Machine-learning estimates, not calculations

MoSi-terminated A15-structured Mo3Si (001) covered by Ni (111) by ML-estimated r2SCAN+rVV10 (remark: this method has passed no lab check, and failed one on pairs that react) → work of separation 4.62 J m⁻²
cubic YPo (100)/CsCl-type VTc (100) junction by ML-estimated r2SCAN+rVV10 → work of separation 2.46 J m⁻²
pyrite-type PdSb2 (111)/β-BeO2H2 (101) junction by ML-estimated r2SCAN+rVV10 (remark: this method failed a lab check: work of separation) → work of separation 0.55 J m⁻²
scheelite-structured HfGeO4 (112) covered by Sn (100) by ML-estimated r2SCAN+rVV10 (remark: this method failed a lab check: a work of adhesion's change between two substrates) → work of separation 1.09 J m⁻²
tetragonal Y2BiO2 (001)/cubic MgAl2O4 (110) junction by ML-estimated r2SCAN+rVV10 (remark: this method failed a lab check: work of separation) → work of separation 1.53 J m⁻²
rhombohedral Ni3S2 (21-31)/cubic NaBr (110) junction by ML-estimated r2SCAN+rVV10 (remark: this method failed a lab check: work of separation) → work of separation 0.37 J m⁻²
cubic GaP (110)/cubic ScNiBi (110) junction by ML-estimated r2SCAN+rVV10 → work of separation 1.42 J m⁻²
Im-3m Ta(110) on Fm-3m Co2MnGa(110) by ML-estimated r2SCAN+rVV10 → work of separation 4.9 J m⁻²
orthorhombic Mg2SiO4 (010)/tetragonal SrMoO4 (101) junction by ML-estimated r2SCAN+rVV10 → work of separation 1.11 J m⁻²
hexagonal MoC (11-20)/cubic antiperovskite Sr3BiN (110) junction by ML-estimated r2SCAN+rVV10 (remark: this method failed a lab check: work of separation) → work of separation 1.45 J m⁻²
γ-Ni (110)/B1 LaBi (100) junction by ML-estimated r2SCAN+rVV10 → work of separation 2.56 J m⁻²
cubic TaN (100)/cubic Xe (100) junction by ML-estimated r2SCAN+rVV10 (remark: this method failed a lab check: work of separation) → work of separation 0.26 J m⁻²
tetragonal MoSi2 (001)/cubic antiperovskite Na3OCl (110) junction by ML-estimated r2SCAN+rVV10 (remark: this method failed a lab check: work of separation) → work of separation 0.65 J m⁻²
MAX-phase Ti2GaN (0001)/tetragonal HfH2 (112) junction by ML-estimated r2SCAN+rVV10 → work of separation 2.98 J m⁻²
tetragonal BaNb7O9 (001)/cubic ScSe (100) junction by ML-estimated r2SCAN+rVV10 → work of separation 1.47 J m⁻²
tetragonal TiSb2 (112)/cubic PrH2 (110) junction by ML-estimated r2SCAN+rVV10 → work of separation 1.7 J m⁻²
orthorhombic FeAl3Si2 (001)/orthorhombic VB (010) junction by ML-estimated r2SCAN+rVV10 → work of separation 4.68 J m⁻²
F-43m CdS(110) on P63/mmc BaAgP(10-10) by ML-estimated r2SCAN+rVV10 → work of separation 0.62 J m⁻²
rhombohedral Bi2Se3 (0001)/orthorhombic Sr2PdO3 (001) junction by ML-estimated r2SCAN+rVV10 → work of separation 0.48 J m⁻²
body-centered cubic Mo (100)/tetragonal Fe2B (211) junction by ML-estimated r2SCAN+rVV10 → work of separation 4.75 J m⁻²
TiSi2 (010) [Cmcm]/cubic GeTe (110) junction by ML-estimated r2SCAN+rVV10 (remark: this method failed a lab check: work of separation) → work of separation 1.8 J m⁻²
cubic BaNbO3 (110)/hexagonal TiB2 (10-11) junction by ML-estimated r2SCAN+rVV10 → work of separation 1.99 J m⁻²
cubic Laves phase MgCu2 (110)/face-centered cubic Pb (100) junction by ML-estimated r2SCAN+rVV10 → work of separation 1.9 J m⁻²
cubic YH2 (111)/hexagonal Hf (0001) junction by ML-estimated r2SCAN+rVV10 → work of separation 2.22 J m⁻²